Machine-learning estimates, not calculations

Compound; Functional; Remark; Work of separation [J/m²]
P6/mmm LaCu2(10-11) on I41/amd HfSiO4(101); surrogate r2SCAN+rVV10; this method failed a lab check: work of separation; 2
C2/m Pt3Si(11-1) on Pnma SrCaSi(001); surrogate r2SCAN+rVV10; this method failed a lab check: work of separation; 2.68
MgAl2O4(110)/NdRhO3(001) interface; surrogate r2SCAN+rVV10; -; 2.6
BaPd(010)/hexagonal C(0001) interface; surrogate r2SCAN+rVV10; -; 0.55
Sr-terminated SrMoO3(001)/Ag(001) interface; surrogate r2SCAN+rVV10; this method has passed no lab check, and failed one on pairs that react; 1.02
Cu3Au(100)/GeAsSe(001) interface; surrogate r2SCAN+rVV10; this method failed a lab check: work of separation; 1.07
WC(11-20)/NaNO3(10-11) interface; surrogate r2SCAN+rVV10; this method failed a lab check: work of separation; 0.86
P63/mmc MnAs(10-10) on Fd-3m MgAl2O4(100); surrogate r2SCAN+rVV10; this method failed a lab check: work of separation; 1.45
Zn(0001)/LaCrO3(100) interface; surrogate r2SCAN+rVV10; this method failed a lab check: work of separation; 1.05
BaO-terminated BaSnO3(001)/Na(110) interface; surrogate r2SCAN+rVV10; this method failed a lab check: a work of adhesion's change between two substrates; 0.53
Pm-3m MgAu(110) on Pm-3m NiAl(110); surrogate r2SCAN+rVV10; -; 2.38
P4/mbm Hf3Si2(110) on Pm-3m TiIr3(111); surrogate r2SCAN+rVV10; -; 5.17
Rh(111)/VP(10-10) interface; surrogate r2SCAN+rVV10; -; 3.98
NiS(11-20)/K2O(111) interface; surrogate r2SCAN+rVV10; this method failed a lab check: work of separation; 0.75
Hf2Si(001)/Ta5B6(010) interface; surrogate r2SCAN+rVV10; -; 5.33
ThSe(100)/Zr2Si(101) interface; surrogate r2SCAN+rVV10; -; 2.13